Properties predicted by machine learning for known or invented materials.

ML-DFT-r2SCAN run on Mn2SnPtS8 (P-1) finished: high-frequency dielectric constant ε_∞ (r2SCAN) = 11.6
ML-r2SCAN and PBEsol run on orthorhombic Bi₂GdN₄I (#26) finished: electronic part of the relative permittivity (ε_el) = 10.9